compound & symmetry & case & functional & remark & result \\
\hline
Sn/4H-SiC(0001) Schottky junction & - & - & ML-r2SCAN & - & interfacial energy σ 1.61 J/m2 \\
GeB4O7 & Pmn21 & C on O's site & ML-HSE06 & further charges may be stable & acceptor ionization energy (0/-1) 1.33 eV \\
orthorhombic CaAl₄S₇ & Pmn2₁ & - & ML-r2SCAN+rVV10 & - & modulus of elasticity in shear 15.8 GPa \\
Y3PS3 & R3c & - & ML-r2SCAN, quasi-harmonic to first order & - & direction-averaged linear expansion coefficient αL(300 K) computed with the r2SCAN functional 12.8 ppm/K \\
monoclinic LiAg₃S₂ & P2₁/c & (201̄) surface & ML-r2SCAN & - & specific surface energy 0.41 J/m2 \\
PtF₄(010) on top of ZnO(112̄0) & - & - & ML-r2SCAN+rVV10 with HSE06 band edges & - & Ev(PtF₄) - Ev(ZnO) -1.04 eV \\
amorphous Hf-Si-Y-O (cation ratio Hf:Si:Y = 57:30:13) & - & - & ML-r2SCAN with HSE06's shift & a learned potential made the glass; this method failed a lab check & predicted E_Tauc 5.80 eV \\
Ag(111) contact to 1L PdSe₂ & - & - & ML-r2SCAN+rVV10 & - & work of adhesion W_adh for rigid separation 0.99 J/m2 \\
β′-LiZr₂(PO₄)₃ & - & - & ML-HSE06 & - & ion-clamped dielectric constant 2.79 \\
In₀.₅Al₀.₁₈₇₅Ga₀.₃₁₂₅As/In₀.₅Ga₀.₅As heterojunction on InP(110) & - & - & ML-HSE06 + SOC & this method failed a lab check & Ec(In₀.₅Ga₀.₅As) - Ec(In₀.₅Al₀.₁₈₇₅Ga₀.₃₁₂₅As) -0.17 eV \\
tetragonal Ti₂W₂Rh & I4/mmm & (116) surface & ML-r2SCAN & - & specific surface energy 2.99 J/m2 \\
orthorhombic Na₂₃N₈H & Pmn2₁ & - & ML-HSE06 & - & predicted band-gap energy 0.65 eV \\